Estimates, from a fitted model

Each compound, then its ML-estimated band gap [electronvolts]
CsTaSe0.2Te2.8 | 0.25
Ca0.7Sr0.3F2 | 11.0
KGeAgS3 (P21/c) | 2.5
Cs0.4K0.6B5O8 | 5.9
K2MgSn3Se8 | 1.9
BiCl3S3Sr3 | 2.0
N3SbSr2 | 1.8
Sn4Te0.97O0.03Se3 | 0.53
LiC3Cl13 | 5.5
Al0.1In0.9CuSe2 | 1.1
Nd2Hf0.95Zr0.05S5 | 1.5
Ca2In6O11 | 3.6
K2O11Ti2W2 | 3.1
As2H2NiO7 | 4.0
Zn0.6Mg0.4Te | 2.7
Cd3S8Si2Tl2 | 2.9
AgInSTe | 1.4
PbTi0.1Hf0.9O3 | 3.7
GdGeTe3 | 0.76
EuHgSe4Si | 2.2
NdNi2O6Sb | 2.7
MgGeS3 | 3.0
SiBiS3 | 1.3
Li2Sr0.4Ba0.6SnS4 | 2.9
tetragonal Bi2ClI0.97Br0.03O2 (#129) | 1.9
Li2RuS0.75O2.25 | 0.48
AlP0.3As0.7SSe3 | 2.1
Cu3TaTe3.85Se0.15 | 1.6
Au11Ba4FO20 | 2.1
Zn0.86Mn0.14Te | 2.3
Al0.05B0.95N | 5.8
Cd4CsIn5S12 | 2.4